{"compound": "Na3Ca12SeO14", "space_group": "Fm-3m", "method": "ML-DFT-HSE06", "estimated band gap [eV]": 0.2}
{"compound": "diamond(001)/CoIn2 interface", "method": "ML-DFT-r2SCAN", "interface energy [J/m²]": 4.3}
{"compound": "Pt (platinum)", "system": "Ge at infinite dilution", "method": "ML-DFT-r2SCAN", "heat of solution from its element [eV]": -0.7}
{"compound": "Ba0.5Ca0.5TiO3/KTaO3 on CaHfO3(001)", "method": "an ML model of a dielectric-dependent hybrid with spin–orbit coupling", "remark": "this method failed a lab check", "electron barrier from the first layer into the second [eV]": 0.1}